Compound	Symmetry	System	Theory	Remark	Result
Cu	Fm-3m	Cu migration by the vacancy mechanism, path: the easiest	ML-r²SCAN on a learned potential's paths	-	diffusion barrier 0.8 eV
junction between AlSb<sub>0.5625</sub>As<sub>0.4375</sub> and MgSe<sub>0.3125</sub>S<sub>0.6875</sub>, strained to GaSb (001)	-	-	ML-HSE06+SOC	this method failed a lab check	valence band discontinuity ΔE<sub>v</sub> (positive if higher in AlAs<sub>0.4375</sub>Sb<sub>0.5625</sub>) 2.1 eV
Ni<sub>3</sub>WO<sub>6</sub>	R-3	(11-20) facet, from the bulk band edges	ML-r2SCAN	-	ionization potential (IP) 6.3 eV
Na<sub>12</sub>ZnNb<sub>14</sub>O<sub>42</sub>	P1	-	ML-r2SCAN	-	ε<sub>inf</sub> 4.6
a-Ga<sub>12</sub>Ge<sub>12</sub>Te<sub>59</sub>Se<sub>17</sub> (at.%)	-	-	ML-r²SCAN+D3	a learned potential made the glass	predicted band gap excluding tail states 1.0 eV
amorphous Si90Ti10 oxynitride with 18% N	-	-	ML-r2SCAN	a learned potential made the glass	predicted band gap (tail states included) 2.3 eV
ordered Zr<sub>0.75</sub>Ti<sub>0.25</sub>C	R-3m	-	ML-r2SCAN	-	unscreened plasma frequency 3.3 eV
MgMoF<sub>8</sub>	P-1	(131) facet	ML-r²SCAN+rVV10	-	ionization potential (IP) 9.8 eV
ordered Ca<sub>2</sub>Ga<sub>0.5</sub>Al<sub>0.5</sub>N	P-6m2	-	ML-r2SCAN	-	shear elastic modulus 26 GPa
TlScO<sub>3</sub>	Pnma	neutral Sc vacancy defect (Vac<sub>Sc</sub>), Sc-rich	ML-r2SCAN	-	defect formation energy 13.1 eV
SrMg2Mn2PbO6	Imm2	at 300 K	ML-r²SCAN+U	-	κ<sub>lat</sub> without phonon-isotope scattering 2.7 W/m·K
BiFeO<sub>3</sub>(11-20)/Y<sub>6</sub>WO<sub>12</sub>(01-12) stack	-	-	ML-r²SCAN+rVV10 with HSE06 band edges	-	valence band discontinuity ΔE<sub>v</sub> (positive if higher in BiFeO<sub>3</sub>) 0.6 eV
zinc telluride	P6<sub>4</sub>22	H interstitial defect (H<sub>i</sub>)	an ML model of the study of a defect (r²SCAN+rVV10, against HSE06's band edges)	further charges may be stable	energy of formation of the defect with the Fermi energy at the gap centre, in the growth limit that favours it 1.9 eV
lanthanum metal	P6<sub>3</sub>/mmc	dilute solid solution of gallium	ML-r2SCAN	-	solution energy referenced to the solute's elemental chemical potential -0.9 eV
α-W(111)/Bi<sub>2</sub>Te<sub>3</sub>(0001) interface	-	-	ML-r²SCAN+rVV10 with HSE06 band edges	this method failed a lab check	n-type Schottky barrier height -0.7 eV
junction between β-In<sub>0.5</sub>Al<sub>1.5</sub>O<sub>3</sub> and β-AlGa<sub>0.75</sub>In<sub>0.25</sub>O<sub>3</sub>, strained to β-Ga<sub>2</sub>O<sub>3</sub> (−201)	-	-	an ML model of a dielectric-dependent hybrid+SOC	this method failed a lab check	valence band discontinuity ΔE<sub>v</sub> (positive if higher in β-Al<sub>1.5</sub>In<sub>0.5</sub>O<sub>3</sub>) 0.0 eV
a-Ge<sub>13</sub>As<sub>10</sub>Te<sub>36</sub>S<sub>41</sub> (at.%)	-	-	ML-r²SCAN with HSE06's shift	a learned potential made the glass; this method failed a lab check	predicted optical band gap E<sub>g</sub> from the Tauc plot 1.0 eV
BaMg2SnSe4	P21/m	-	ML-r²SCAN+rVV10	-	hole eff. mass 0.6 m_e
Sr3S2Se	P-3m1	(10-12) surface, from the bulk band edges	ML-HSE06	-	ionization potential (IP) 5.1 eV
K<sub>4</sub>BaV<sub>2</sub>S<sub>8</sub>	Ibam	neutral K vacancy defect (Va<sub>K</sub>), K-rich	ML-r²SCAN+rVV10	-	defect formation energy 3.9 eV
InNb<sub>2</sub>S<sub>4</sub>	R-3m	-	ML-r²SCAN+rVV10	-	shear elastic modulus 29 GPa
magnesium imide	P6/m	-	ML-r2SCAN	without LO-TO splitting	maximum zone-center phonon frequency (no LO-TO splitting) 3513 1/cm
Na9Br8Cl	P21	-	ML-r2SCAN	-	predicted energy gap 4.9 eV
La<sub>3</sub>ScS<sub>6</sub>	P2<sub>1</sub>/m	at 300 K	ML-r2SCAN	-	κ<sub>lat</sub> without phonon-isotope scattering 2.2 W/m·K
bilayer Ga2Te5	-	-	ML-r²SCAN+rVV10	this method failed a lab check	W<sub>sep</sub> 0.28 J/m²
film of Sr<sub>4</sub>P<sub>2</sub>O(001) on Sb<sub>2</sub>TeSe<sub>2</sub>(0001)	-	-	ML-r²SCAN+rVV10	this method failed a lab check	ideal work of separation 0.5 J/m²
TcSi	P-6m2	-	ML-r²SCAN+rVV10	-	K<sub>0</sub> 249 GPa
Pt2Ga	Pnma	-	ML-r2SCAN	-	K<sub>0</sub> 212 GPa
Lu<sub>3</sub>Hf/a-HfO<sub>2</sub>	-	-	ML-r2SCAN	a learned potential made the glass; this method failed a lab check	effective work function of the metal on the dielectric 3.3 eV
KAl<sub>2</sub>(OH)<sub>6</sub>I	P6<sub>3</sub>/mcm	-	ML-HSE06	-	predicted energy gap 5.3 eV
Sr<sub>3</sub>CdTe<sub>4</sub>O<sub>16</sub>	P2	neutral O vacancy defect (Vac<sub>O</sub>), O-rich	ML-r2SCAN	-	defect formation energy 1.7 eV
SmLi3As5Se7I7	R-3, No. 148	-	ML-r²SCAN+rVV10	4f levels left out	predicted energy gap 1.9 eV